Estimates for ideal, clean interfaces

* I4/mcm Ta2Ni(110) deposited on P63/mmc V2GaC(0001): ML-predicted r²SCAN+rVV10 work of separation (WoS) 5.64 J m-2
* P63/mmc Cd(10-10) deposited on P-31m BaSb2O6(11-20): ML-predicted r²SCAN+rVV10 (remark: this method failed a lab check: work of separation) work of separation (WoS) 1.12 J m-2
* I4/mmm NbPd3(101) on P-31m Ta2N(11-2-1): ML-predicted r²SCAN+rVV10 work of separation (WoS) 4.11 J m-2
* Fd-3m YPt2(110) deposited on I4/m Zr5Te4(100): ML-predicted r²SCAN+rVV10 work of separation (WoS) 1.4 J m-2
* Pnma Nb2C(100) on Cmcm V2B3(010): ML-predicted r²SCAN+rVV10 work of separation (WoS) 4.78 J m-2
* polar orthorhombic hafnia-type ZrO2(110) covered by Ru(0001): ML-predicted r²SCAN+rVV10 (remark: this method failed a lab check: a work of adhesion's change between two substrates) interfacial cleavage energy 1.97 J m-2
* P6/mmm ZrB2(11-20) deposited on P-421c Pd4Se(100): ML-predicted r²SCAN+rVV10 work of separation (WoS) 4.53 J m-2
* Pm-3m NbRh3(111) deposited on P6/mmm YGa2(0001): ML-predicted r²SCAN+rVV10 work of separation (WoS) 3.56 J m-2
* Cmcm CaAg(001) deposited on P4/nmm BaHfN2(001): ML-predicted r²SCAN+rVV10 (remark: this method failed a lab check: work of separation) work of separation (WoS) 0.73 J m-2
* Au(001) on YTaO4(−111) (M′-fergusonite structure): ML-predicted r²SCAN+rVV10 (remark: this method failed a lab check: a work of adhesion's change between two substrates) interfacial cleavage energy 0.69 J m-2
* C-terminated Ti3AlC(111) covered by Y(0001): ML-predicted r²SCAN+rVV10 (remark: this method has passed no lab check, and failed one on pairs that react) interfacial cleavage energy 3.43 J m-2
* F-43m BeTe(110) deposited on Pnma NdScO3(001): ML-predicted r²SCAN+rVV10 work of separation (WoS) 1.74 J m-2